Surrogate-model predictions

[estimated r2SCAN+rVV10] YSi(001) [Cmcm] on top of KPrTe2(0001) [R-3m] (remark: this method failed a lab check: work of separation): work of separation = 0.34 J m⁻²
[estimated r2SCAN+rVV10] Fm-3m AcH2(111) on R-3m Pt3Te4(0001): work of separation = 1.79 J m⁻²
[estimated r2SCAN+rVV10] AuSn(0001) [P63/mmc] on top of MgPd(100) [Pm-3m]: work of separation = 2.62 J m⁻²
[estimated r2SCAN+rVV10] R-3m GeSb2Te4(0001) on P-3m1 Ge2Sb2Te5(0001): work of separation = 0.33 J m⁻²
[estimated r2SCAN+rVV10] Sm(0001) [P63/mmc] on top of ScPt3(111) [Pm-3m]: work of separation = 3.63 J m⁻²
[estimated r2SCAN+rVV10] ZrRu(111) [Pm-3m] on top of AlTi4N3(0001) [P63/mmc]: work of separation = 4.74 J m⁻²
[estimated r2SCAN+rVV10] NbN(100) [Fm-3m] on top of Nb5Si3(100) [I4/mcm]: work of separation = 3.17 J m⁻²
[estimated r2SCAN+rVV10] HfGeO4(001) [I41/a] on top of ZnO2H2(101) [P212121]: work of separation = 1.08 J m⁻²